Compound & Space group & Method & Cohesive energy E$_{c}$ including the spin-orbit interaction [eV per atom] \\
\hline
tetragonal AuCa$_{5}$Mn$_{2}$ & I4/mcm, No. 140 & ML-DFT-r2SCAN & 2.75 \\
tetragonal Ag$_{7}$Ge$_{2}$Zn & I4/mmm, No. 139 & ML-DFT-r2SCAN & 2.83 \\